ML-r2SCAN+rVV10 predicts that Ag2In2Te3S [C2] has a hole mass of 0.49 m_e. ML-r2SCAN+rVV10 predicts that a-In<sub>0.55</sub>Si<sub>0.26</sub>Hf<sub>0.19</sub>O<sub>1.725</sub> (remark: a learned potential made the glass) has a density of 6.23 g/cm³.